Estimates, from a fitted model

# ML-estimated room-temperature thermal conductivity [W/(cm K)]; ML-estimated thermal expansion coefficient [10⁻⁶ K⁻¹]; ML-estimated bulk modulus [gigapascals]
Nd2O11P2Pb3 is 0.0136, 12.3, 79
Hf2Lu2O7 is 0.0178, 8.6, 175
Ag2S4SnSr is 0.0063, 14.8, 40.4
Sr3Tm4O9 is 0.0218, 9.3, 120
Sc0.2Co0.8Pt3 is 0.275, 11.1, 251
Ga2Ge2S5 is 0.0230, 11.1, 32.1
H2HoO2 is 0.0386, 12.6, 84
Sb2Te5 is 0.0110, 17.3, 26.3
BrCd is 0.0111, 38.0, 21.2
LiCrO2(AsO4) is 0.0372, 16.5, 51
CGe is 5.4, 3.4, 198
Mg2Ge0.76Sn0.24 (Fm-3m) is 0.0378, 15.1, 51
cubic Cu3NbS3.88Te0.12 (P-43m) is 0.0363, 11.4, 43.8
O4Sc2Sr is 0.0448, 10.4, 151
Ge2Mn3Te6 is 0.0160, 12.5, 28.3
Ag3Na10S9Sb3Se2 is 0.0053, 26.9, 28.2
BaFe1.97Mn0.03As2 is 0.0242, 13.9, 68
KGd2Rb3Se5 is 0.0090, 20.0, 27.2
KLaSi2O6 is 0.0193, 12.0, 66
Bi12Fe4La is 0.0160, 17.2, 66
cubic Mg2Ge0.17Si0.83 (Fm-3m) is 0.0415, 13.4, 55
Al0.97Ga0.03N is 0.57, 4.0, 209
AsCo2O6Y is 0.0344, 9.5, 125
Ge2Rb2Se5 is 0.0075, 25.4, 14.5
Y5(SiP)2 is 0.0278, 10.7, 81
BeGa1.9917Cr0.0067Hg0.0014Cd0.0002Se4 is 0.0387, 9.0, 54
O3P2Y4 is 0.0332, 9.9, 106
In15.47Bi10.53S38 is 0.0086, 13.3, 40.2
Rb9Er5S12 is 0.0143, 18.2, 35.3
LaPd0.99Co0.01Pb2 is 0.127, 15.7, 71
Nd3O6Sc is 0.0339, 8.8, 145
Ba2ErNi3O7 is 0.0303, 13.4, 117